Machine-learning estimates, not calculations

HfO2, diffusing Pd interstitials in the +3 charge state, polar orthorhombic
functional: ML-estimated r2SCAN
migration enthalpy: 2.66 eV

β-Ga2O3 (C2/m), nearest-neighbour configuration of Cl substituting for O and Mo occupying one Ga site
functional: surrogate HSE06
remark: shallow levels aren't counted
+2/+1 ionization level above the VBM: 2.57 eV

cubic diamond (C), Ge_C-Ti_C pair
functional: estimated HSE06
remark: shallow levels aren't counted
ε(+1/0) referenced to the valence band edge: 2.07 eV

α-Al2O3, Fe_Al-Ta_Al pair
functional: ML-estimated HSE06
fixed-charge binding energy for Fe_Al(-2) + Ta_Al(-2) → Fe_Al–Ta_Al(-4): 0.2 eV

ZrO2 (P42/nmc), migration of interstitial Fe, tetragonal, charge +3
functional: surrogate r2SCAN
activation energy for migration: 2.26 eV

wurtzite AlN, complex of As in place of one Al atom and C replacing a N atom
functional: ML-estimated HSE06
binding energy (positive if they attract) (As_Al(+2) + C_N(0) → As_Al–C_N(+2)): 0.91 eV

GaSb (F-43m), Si migration by the interstitial mechanism, zinc-blende, charge +2
functional: ML-r2SCAN
migration barrier: 0.92 eV

rhombohedral LiTaO3 (R3c, No. 161), interstitial vanadium diffusion, triply positive
functional: ML-predicted r2SCAN meta-GGA
migration barrier: 2.27 eV

β-Si3N4, S_N-H_i complex
functional: ML-estimated HSE06
binding energy of the pair in charge state +2: -0.6 eV

zinc-blende ZnS, Se_S with a neighbouring V_S carrying total charge 0
functional: surrogate HSE06
energy barrier for diffusion (excluding formation): 2.82 eV

cubic BN, Ba substituting for B adjacent to the H_i defect
functional: ML-estimated HSE06
remark: shallow levels aren't counted
transition level above valence band (+1/0): 1.21 eV

SiC (P63mc), S on C moving with a neighbouring V_C in the +1 charge state, 4H
functional: ML-predicted r2SCAN
hopping barrier for long-range diffusion: 4.37 eV

HfSiO4 (I41/amd), interstitially diffusing Ru [+4], zircon-type
functional: ML-r2SCAN
activation energy for migration: 1.45 eV

zinc-blende AlAs, Fe replacing an Al atom paired with an extra, interstitial K atom
functional: ML-estimated HSE06
Fermi-level-dependent binding energy at mid-gap: 0.63 eV

hexagonal La2O3, iron replacing a lanthanum atom beside a fluorine atom occupying an oxygen site
functional: ML-HSE06
remark: shallow levels aren't counted
ε(0/-2) referenced to the valence band edge: 4.53 eV

2H-WS2, substitutional F on the S sublattice next to a W atom at an interstitial site
functional: ML-predicted HSE06
binding energy (positive if they attract) (Fermi level at the valence band's top): 0.09 eV

diamond-cubic Ge (Fd-3m), Ni interstitial as a nearest neighbour of the Si-on-Ge substitution
functional: estimated HSE06
neutral complex dissociation energy: 0.1 eV

WSe2 (P63/mmc), Fe migration by the interstitial mechanism, bulk 2H, charge +1
functional: surrogate r2SCAN
hopping barrier for long-range diffusion: 0.87 eV

wurtzite GaN (P63mc), W on Ga's site next to interstitial Li
functional: surrogate HSE06
remark: shallow levels aren't counted
ε(+4/+3) above the valence band maximum: 0.75 eV

zinc-blende InP (F-43m), nearest-neighbour configuration of As occupying one P site and a vacant P site
functional: ML-estimated HSE06
fixed-charge binding energy (q = +1): 0.19 eV

alpha-quartz GeO2 (P3121), La on the Ge site paired with Y substituting for Ge
functional: ML-estimated HSE06
binding energy (Fermi level at mid-gap): -0.06 eV

InGaZnO4 (P2/m), Li substituting for Zn next to S at an O site, an ordered alloy
functional: ML-predicted HSE06
fixed-charge binding energy (q = +4): 2.22 eV

zinc-blende SiGe (F-43m), Mg substituting for Si paired with an extra, interstitial Ni atom, an ordered alloy
functional: estimated HSE06
remark: shallow levels aren't counted
transition level below conduction band (-1/-2): 0.34 eV

bixbyite In2O3, As_O substitutional defect immediately neighbouring a single N atom replacing O
functional: estimated HSE06
binding energy (positive if they attract) (As_O(+3) + N_O(+1) → As_O–N_O(+4)): 2.62 eV

rhombohedral LaAlO3, diffusing N interstitials with charge -1
functional: ML-HSE06
diffusion barrier: 1.43 eV

zinc-blende ZnSe, Re in place of one Zn atom beside Cu substituting for Zn
functional: ML-predicted HSE06
remark: shallow levels aren't counted
distance of the 0/-1 level below the conduction band: 0.38 eV

HfZrO4 (Pc), Se_int, q = +4, ordered ferroelectric
functional: ML-predicted HSE06
migration barrier: 2.1 eV

SnO2, W interstitial [+2], rutile
functional: ML-HSE06
rate-limiting migration barrier: 1.44 eV

alpha-quartz SiO2 (P3221), Ga-on-Si substitution as a nearest neighbour of the Be_Si substitutional defect
functional: surrogate HSE06
remark: shallow levels aren't counted
E(-2/-3) − E_VBM: 4.79 eV

fluorite CaF2, Na on Ca's site next to interstitial Mn
functional: ML-HSE06
binding energy (positive if they attract) (Na_Ca(-1) + Mn_i(+2) → Na_Ca–Mn_i(+1)): 1.35 eV

rutile (TiO2), defect pair of B substituting for Ti and vanadium in an interstitial position
functional: ML-HSE
binding energy (positive if they attract) (Fermi level at mid-gap): 1.23 eV

Cu2O (Pn-3m), Lu migration by the interstitial mechanism, cuprite, charge +1
functional: ML-estimated r2SCAN
diffusion barrier: 0.56 eV